| formula | space group | case | theory | remark | result |
|---|---|---|---|---|---|
| amorphous Ge17Te30Se53 | - | - | ML-r2SCAN+D3 | a learned potential made the glass | energy of formation -0.05 eV per atom |
| Ag5Sn | R32 | - | ML-GGA-PBEsol | - | formation energy per atom 0.00 eV per atom |
| Zr impurity in Pt at T = 550 K | - | - | ML-r²SCAN | - | ΔG_seg at grain boundaries -0.20 eV |
| Fe₄NiPt₅ | P4/mmm | (113) face | ML-RPBE | - | RPBE ΔE_ads(*Cl) -1.04 eV |
| Ge₄Bi₃ | I4̄3d | - | ML-r2SCAN, quasi-harmonic to first order | - | mean linear thermal expansion coefficient at 300 K from r2SCAN 15.3 ppm/°C |
| interface between Zr₆FeAl₂ and AlAs (001) | - | - | ML-r2SCAN with HSE06 band edges | this method failed a lab check | n-SBH 0.60 eV |
| BaScCuTe₃ | Cmcm | Ba vacancy (V(Ba)) | ML-HSE | further charges may be stable | (0/-) charge transition level above the VBM 0.00 eV |
| LiOsWO6 | P42nm | - | ML-r²SCAN | - | electronic dielectric constant 8.4 |